Output of a DFT surrogate for materials that may not exist (not simulated directly):

- Sr2CaMn3F17 (#12): ML-r2SCAN+U energy of the next same-spin conduction band above the lowest conduction band 0.03 eV
- TaIr3Al2 (#164): ML-r2SCAN meta-GGA imaginary part of the dielectric constant due to interband transitions at 0.5 eV 41.1
- Hf3Co2Si6 (#10): ML-r2SCAN meta-GGA electronic density of states at the Fermi level N(E_F) 0.367 per eV per atom
- SrLaSn2Se6 (#14): ML-r2SCAN+rVV10 Poisson's ratio (μ) 0.297